Surrogate-model predictions

| Crystal | Symmetry | System | Theory | Remark | Result |
|---|---|---|---|---|---|
| Si | Fd-3m | Nb migration by the vacancy mechanism, diamond-cubic, on Si's site, paired with a vacancy of Si, charge 0 | estimated DFT (r2SCAN) | - | migration barrier 2.05 eV |
| InGaZnO4 | P2/m | Si on Zn's site next to interstitial Co, an ordered alloy | estimated hybrid DFT (HSE06) | - | association energy (positive means attraction) for neutral defects -0.62 eV |
| cubic GaAs | - | (P_As + Si_Ga) complex | ML-estimated hybrid DFT (HSE06) | - | association energy (positive means attraction) for (P_As-Si_Ga)^+ from P_As^0 + Si_Ga^+ -0.04 eV |
| alpha-quartz SiO2 | - | (Al_Si + Sc_Si) complex | ML-estimated hybrid DFT (HSE06) | shallow levels aren't counted | ε(+/0) − E_v 0.51 eV |